Estimates, from a fitted model

# ML-estimated bulk modulus B [GPa]; ML-estimated hardness [gigapascals]
Sb2S2.4Se0.6 | 28 0.9
Al0.4Ga0.6PO4 | 35 7.7
Zn2Sn | 57 2.4
WPdO4 | 100 7.5
Bi2Mn2O7 (space group Fd-3m) | 160 9
K0.8Na1.2MgC2O6 | 59 3.0
CsK2TmSb2O8 (space group P-3m1, No. 164) | 56 3.3
RbHg5Cl11 | 17 0.39